Formula & Functional & Remark & Electron barrier [eV] \\
\hline
trigonal IrGe₄(0001) on orthorhombic ThS₂(001) & ML-r²SCAN+rVV10 with HSE06 band edges & this method failed a lab check & 0.28 \\